Surrogate-model predictions for known or invented materials (not calculations).

When NpCu₃ (Pm3̄m, No. 221) is calculated with ML-r²SCAN, the largest sphere-integrated spin magnetic moment is 3.5 μB. We ran ML-r²SCAN+U on Mg₄NiO₅ (I4/mmm, No. 139) and found that its largest sphere-integrated spin magnetic moment is 1.7 μB.